Machine-learning estimates, not calculations

cubic MgAu (110)/orthorhombic Pd3B (001)
functional: surrogate r²SCAN+rVV10
work per unit area to separate the interface into two free surfaces: 2.7 J/m2

orthorhombic Pt3Ge2 (100)/hexagonal Zr5Al3C (10-11)
functional: surrogate r²SCAN+rVV10
work per unit area to separate the interface into two free surfaces: 4.2 J/m2

perovskite Ti3AlC (111)/chalcopyrite MgGeP2 (100)
functional: surrogate r²SCAN+rVV10
remark: this method failed a lab check: work of separation
work per unit area to separate the interface into two free surfaces: 3 J/m2

B2 ErMg (110)/orthorhombic Si2N2O (110)
functional: surrogate r²SCAN+rVV10
remark: this method failed a lab check: work of separation
work per unit area to separate the interface into two free surfaces: 2.9 J/m2

tetragonal V3B2 (100)/trigonal CaIr2P2 (0001)
functional: surrogate r²SCAN+rVV10
remark: this method failed a lab check: work of separation
work per unit area to separate the interface into two free surfaces: 4.1 J/m2

cubic GeTe (111)/trigonal SrMg2Sb2 (10-11)
functional: surrogate r²SCAN+rVV10
work per unit area to separate the interface into two free surfaces: 0.5 J/m2

P63/mmc WS2(0001) on P63/mmc Zr2N2S(0001)
functional: surrogate r²SCAN+rVV10
work per unit area to separate the interface into two free surfaces: 0.3 J/m2

C15 YPt2 (111)/perovskite YScO3 (110)
functional: surrogate r²SCAN+rVV10
remark: this method failed a lab check: work of separation
work per unit area to separate the interface into two free surfaces: 2.3 J/m2

cubic HfW2 (111)/cubic HfO2 (111)
functional: surrogate r²SCAN+rVV10
remark: this method failed a lab check: work of separation
work per unit area to separate the interface into two free surfaces: 2.1 J/m2

C15 ScNi2 (111)/cubic ZrMo2 (111)
functional: surrogate r²SCAN+rVV10
work per unit area to separate the interface into two free surfaces: 4.8 J/m2

TaN (10-10) (P-62m)/orthorhombic CaH2 (001)
functional: surrogate r²SCAN+rVV10
remark: this method failed a lab check: work of separation
work per unit area to separate the interface into two free surfaces: 2 J/m2

rhombohedral ZnSnF6 (01-12)/orthorhombic Sr2Si (001)
functional: surrogate r²SCAN+rVV10
work per unit area to separate the interface into two free surfaces: 2.3 J/m2

C2/m TiO(201) on I4/mmm In(110)
functional: surrogate r²SCAN+rVV10
work per unit area to separate the interface into two free surfaces: 1.7 J/m2

δ-Ni2Si (100)/rock-salt NdTe (100)
functional: surrogate r²SCAN+rVV10
work per unit area to separate the interface into two free surfaces: 2.1 J/m2

hexagonal FeSn (10-10)/cubic GaN (110)
functional: surrogate r²SCAN+rVV10
remark: this method failed a lab check: work of separation
work per unit area to separate the interface into two free surfaces: 1.9 J/m2

cubic BP (111)B/hexagonal CuScO2 (10-10)
functional: surrogate r²SCAN+rVV10
work per unit area to separate the interface into two free surfaces: 1.1 J/m2